Surrogate-model predictions

polar orthorhombic HfO2 (Pca21), H-Be pair (H_i–Be_Hf) by ML-predicted HSE06 => complex binding energy (> 0 is attractive) for Fermi level at the conduction band minimum 0.17 eV